an ML model of a dielectric-dependent hybrid with spin–orbit coupling predicts that the interface of BaₓPb₁₋ₓTiO₃ (x = 0.5) with PbTiₓGe₁₋ₓO₃ (x = 0.5) (substrate: Ba₀.₅Pb₀.₅Sn₀.₅Ti₀.₅O₃(001)) (remark: this method failed a lab check) has an electron barrier from the first layer into the second of 0.70 eV.

an ML model of a dielectric-dependent hybrid with spin–orbit coupling gives La0.5Bi0.5InO3/KNb0.75Sb0.25O3 on GdScO3(001) (remark: this method failed a lab check) an electron barrier from the first layer into the second of -1.76 eV.

an ML model of a dielectric-dependent hybrid with spin–orbit coupling predicts that LaGaO3/PbTiO3 on PbZr0.5Ge0.5O3(001) (remark: this method failed a lab check) has an electron barrier from the first layer into the second of -1.99 eV.

an ML model of a dielectric-dependent hybrid with spin–orbit coupling predicts that the interface of β-Ga₂O₃ with β-(AlₓGa₁₋ₓ)₂O₃ (x = 0.75) (substrate: β-ScInO₃(010)) (remark: this method failed a lab check) has an electron barrier from the first layer into the second of 1.40 eV.

an ML model of a dielectric-dependent hybrid with spin–orbit coupling gives LaAl0.25Sc0.75O3/Ba0.5Pb0.5Hf0.75Ti0.25O3 on LaGa0.5Sc0.5O3(001) (remark: this method failed a lab check) an electron barrier from the first layer into the second of -2.07 eV.

an ML model of a dielectric-dependent hybrid with spin–orbit coupling predicts that the interface of β-(AlₓGa₁₋ₓ)₂O₃ (x = 0.375) with β-AlₓIn₁₋ₓGaO₃ (x = 0.5) (substrate: β-In₀.₂₅Ga₁.₇₅O₃(001)) (remark: this method failed a lab check) has an electron barrier from the first layer into the second of -0.54 eV.

an ML model of a dielectric-dependent hybrid with spin–orbit coupling gives the interface of lanthanum gallate with KTaₓNb₁₋ₓO₃ (x = 0.25) (substrate: BaSn₀.₅Ge₀.₅O₃(001)) (remark: this method failed a lab check) an electron barrier from the first layer into the second of -2.33 eV.

an ML model of a dielectric-dependent hybrid with spin–orbit coupling predicts that SrTiO3/BaSnO3 on NdGaO3(001) (remark: this method failed a lab check) has an electron barrier from the first layer into the second of -0.54 eV.

an ML model of a dielectric-dependent hybrid with spin–orbit coupling predicts that the interface of BaₓSr₁₋ₓTiO₃ (x = 0.5) with SrₓPb₁₋ₓHfO₃ (x = 0.5) (substrate: PbHf₀.₇₅Ti₀.₂₅O₃(001)) (remark: this method failed a lab check) has an electron barrier from the first layer into the second of 1.48 eV.

an ML model of a dielectric-dependent hybrid with spin–orbit coupling gives β-Al0.25In0.5Ga1.25O3/β-Al0.25Ga1.75O3 on β-In0.25Ga1.75O3(−201) (remark: this method failed a lab check) an electron barrier from the first layer into the second of 0.10 eV.

an ML model of a dielectric-dependent hybrid with spin–orbit coupling gives Y0.5Bi0.5Al0.75Sc0.25O3/SrSnO3 on SrTiO3(001) (remark: this method failed a lab check) an electron barrier from the first layer into the second of -1.07 eV.

an ML model of a dielectric-dependent hybrid with spin–orbit coupling gives AgNbO3/SrTiO3 on Sr0.5Pb0.5SnO3(001) (remark: this method failed a lab check) an electron barrier from the first layer into the second of 0.58 eV.

an ML model of a dielectric-dependent hybrid with spin–orbit coupling gives the interface of calcium stannate with BaₓPb₁₋ₓHfO₃ (x = 0.5) (substrate: KTaO₃(001)) (remark: this method failed a lab check) an electron barrier from the first layer into the second of 0.26 eV.

an ML model of a dielectric-dependent hybrid with spin–orbit coupling predicts that the interface of β-Al₀.₅In₀.₂₅Ga₁.₂₅O₃ with β-AlGaO₃ (substrate: β-AlGaO₃(010)) (remark: this method failed a lab check) has an electron barrier from the first layer into the second of 0.97 eV.

an ML model of a dielectric-dependent hybrid with spin–orbit coupling predicts that the interface of SrSnₓTi₁₋ₓO₃ (x = 0.5) with Ba₀.₅Ca₀.₅Sn₀.₇₅Ge₀.₂₅O₃ (substrate: KTa₀.₂₅Nb₀.₇₅O₃(001)) (remark: this method failed a lab check) has an electron barrier from the first layer into the second of -1.73 eV.

an ML model of a dielectric-dependent hybrid with spin–orbit coupling gives PbHfO3/BaTiO3 on Ba0.5Sr0.5TiO3(001) (remark: this method failed a lab check) an electron barrier from the first layer into the second of -0.36 eV.

an ML model of a dielectric-dependent hybrid with spin–orbit coupling gives Ba0.5Pb0.5HfO3/SrSnO3 on BaZr0.75Sn0.25O3(001) (remark: this method failed a lab check) an electron barrier from the first layer into the second of -1.52 eV.

an ML model of a dielectric-dependent hybrid with spin–orbit coupling predicts that the interface of β-Al₁.₂₅In₀.₅Ga₀.₂₅O₃ with β-(AlₓGa₁₋ₓ)₂O₃ (x = 0.375) (substrate: β-Al₁.₅In₀.₂₅Ga₀.₂₅O₃(2̄01)) (remark: this method failed a lab check) has an electron barrier from the first layer into the second of 0.03 eV.

an ML model of a dielectric-dependent hybrid with spin–orbit coupling gives the interface of lanthanum gallate with BiGaₓSc₁₋ₓO₃ (x = 0.25) (substrate: NaSbO₃(001)) (remark: this method failed a lab check) an electron barrier from the first layer into the second of -1.17 eV.

an ML model of a dielectric-dependent hybrid with spin–orbit coupling gives the interface of LaₓBi₁₋ₓScO₃ (x = 0.5) with KₓAg₁₋ₓTaO₃ (x = 0.5) (substrate: CaTiO₃(001)) (remark: this method failed a lab check) an electron barrier from the first layer into the second of -1.03 eV.

an ML model of a dielectric-dependent hybrid with spin–orbit coupling predicts that the interface of potassium niobate with BaₓPb₁₋ₓSnO₃ (x = 0.5) (substrate: Ba₀.₅Pb₀.₅TiO₃(001)) (remark: this method failed a lab check) has an electron barrier from the first layer into the second of 0.34 eV.

an ML model of a dielectric-dependent hybrid with spin–orbit coupling predicts that the interface of strontium hafnate with YₓBi₁₋ₓScO₃ (x = 0.5) (substrate: LaScO₃(001)) (remark: this method failed a lab check) has an electron barrier from the first layer into the second of -0.91 eV.

an ML model of a dielectric-dependent hybrid with spin–orbit coupling gives Y0.5Bi0.5ScO3/Ba0.5Sr0.5TiO3 on SrTiO3(001) (remark: this method failed a lab check) an electron barrier from the first layer into the second of -1.66 eV.

an ML model of a dielectric-dependent hybrid with spin–orbit coupling gives the interface of BaHfₓSn₁₋ₓO₃ (x = 0.5) with sodium tantalate (substrate: NdScO₃(001)) (remark: this method failed a lab check) an electron barrier from the first layer into the second of -2.38 eV.